Machine-learned estimates follow: all values approximate what the named method would give, and none is a calculation or measurement. Some random noise has been added.

According to estimated DFT (r2SCAN), the interfacial segregation energy for interstitial H located at the Si(001)/NiGe (MnP type) boundary (remark: an idealized interface) equals -1.25 eV.
Density functional theory with estimated DFT (r2SCAN) puts the relaxed separation energy per unit area for Sn(100) bonded to rhombohedral trifluoride-type AlF3(11-20) with 8.7e14 Cr atoms per square centimetre in between (remark: not checked against measurements) at 0.5 J/m².
At the estimated hybrid DFT (HSE06) level, the binding energy (positive if they attract) (between neutral defects) for interstitial Al next to interstitial Pd in diamond-cubic Ge (Fd-3m) is 1.18 eV.
For the interface segregation energy (lowest-energy interface site minus semiconductor bulk site) for one Na atom in an interstitial position at the interface that Ge(001) forms with a-PrYO3 (remark: an idealized interface; a learned potential made the glass), the estimated DFT (r2SCAN) value is -1.3 eV.
With estimated DFT (r2SCAN), the relaxed work of adhesion for the Cu(111)/BaO-terminated cubic perovskite-type BaZrO3(001) junction incorporating Cl at 0.60 monolayer coverage (remark: not checked against measurements) is 0.8 J/m².
What does estimated hybrid DFT (HSE06) give for the incremental interstitial binding energy of a single Ag interstitial trapped by the dopant-decorated vacancy C2V in diamond cubic Si (Fd-3m) (remark: all defects neutral)? about 4.22 eV.
With exchange and correlation described by estimated hybrid DFT (HSE06), the E_bind (energy released on pairing) for neutral pair from neutral constituents for the N_O-Pd_Sn associate in α-SnO (P4/nmm) is 0.7 eV.
Estimated r2SCAN+rVV10 relaxed work of adhesion for the RuAl(110)-on-rhombohedral oxyfluoride-type YOF(0001) interface carrying an amount of S equivalent to 0.56 ML (remark: this method failed a lab check: a work of adhesion's change between two substrates): 0.2 J/m².
Density functional theory with estimated DFT (r2SCAN) puts the best-site segregation energy (interface minus semiconductor interior) for substitutional Sn on the Ge site at the interface of Ge(001) with an overlayer of a-SiO2 (remark: an idealized interface; a learned potential made the glass) at -0.30 eV.
If estimated DFT (r2SCAN) is used for substitutional Bi at the interface between Cd and Si(111) (remark: an idealized interface), the resulting dopant segregation energy (best interface site relative to the semiconductor interior, negative if the interface is preferred) is about -1.8 eV.
For a vacancy of F next to Te on F's site in CaF2 (Fm-3m), the binding energy of the complex for neutral defects (energy released on pairing) expected from estimated hybrid DFT (HSE06) is 3.93 eV.
Within estimated hybrid DFT (HSE06), the binding energy E_b (positive means attraction) for neutral defects for the B_i–As_O complex in ceria (CeO2) comes to 2.2 eV.
Note on Au on Ge's site next to S on Ge's site in diamond-cubic Ge (Fd-3m): E_b for neutral pair from neutral constituents (positive if bound) with estimated hybrid DFT (HSE06) is 1.6 eV.
For Zn on a host lattice site at the interface of PdGe on Ge(001) (remark: an idealized interface), we find the estimated DFT (r2SCAN) segregation energy (final minus initial energy as the dopant leaves the semiconductor interior for the best interface site) to be -1.02 eV.
The estimated DFT (r2SCAN) interface segregation energy (lowest-energy interface site minus semiconductor bulk site) for the Zn_i defect at the Si(110) face beneath a layer of VGe2 (remark: an idealized interface) is -2.26 eV.
Within estimated hybrid DFT (HSE06), the Eb (neutral pair from neutral constituents, positive if bound) for Sc on the Ce site complexed with C on the O site in ceria (CeO₂) (Fm-3m) comes to -0.1 eV.
